# Predictions of a model fitted to DFT for materials that may not exist (not simulated directly)

Calculations on the neutral V_Rh defect in BaCa4Rh2 (Ima2, No. 46) (Rh-rich) with ML-r2SCAN yield a defect formation energy of 0.80 eV.